Rough figures, taken from calculations and perturbed at random

approximate HSE06 predicts that a nearest-neighbor Al(Hf)–S(O) pair in baddeleyite-type hafnium dioxide (remark: a level of Al_Hf–S_O may be missing) has a binding energy (positive if they attract) (Al_Hf(-1) + S_O(0) → Al_Hf–S_O(-1)) of 1.47 eV. approximate HSE06 predicts that phosphorus on the carbon site adjacent to vanadium on the silicon site in 4H-carborundum (space group #186) has a transition level below conduction band (+1/0) of 1.06 eV.